Surrogate-model predictions

When Ir₃Si(101) (I4/mcm) on ZnO(101̄0) (P6₃mc) is calculated with ML-estimated r²SCAN+rVV10 (remark: this method failed a lab check: work of separation), the work of separation is 1.97 J/m².
We ran ML-estimated r²SCAN+rVV10 on Cu₃TaTe₄(110) (P4̄3m) on MoSe₂(0001) (P6₃/mmc) and found that its work of separation is 0.3 J/m².
When ZrRu(100) (Pm3̄m) on AcH₂(110) (Fm3̄m) is calculated with ML-estimated r²SCAN+rVV10, the work of separation is 2.39 J/m².
We ran ML-estimated r²SCAN+rVV10 on YB₂(112̄0) (P6/mmm) on AlInP₂(100) (P4̄m2) [zincblende (110)] (remark: this method failed a lab check: work of separation) and found that its work of separation is 2.5 J/m².
When MoP₂(010) (Cmc2₁) on ZnSnF₆(011̄2) (R3̄) is calculated with ML-estimated r²SCAN+rVV10 (remark: this method failed a lab check: work of separation), the work of separation is 0.52 J/m².
We ran ML-estimated r²SCAN+rVV10 on Co₂MnSi(111) (Fm3̄m) on BaF₂(111) (Fm3̄m) (remark: this method failed a lab check: work of separation) and found that its work of separation is 0.73 J/m².
We ran ML-estimated r²SCAN+rVV10 on I4/mmm NbGa3(001) on I-43d Y2C3(100) and found that its work of separation is 2.08 J/m².
When SrPd₅(101̄0) (P6/mmm) on SrMg(111) (Pm3̄m) is calculated with ML-estimated r²SCAN+rVV10, the work of separation is 3.48 J/m².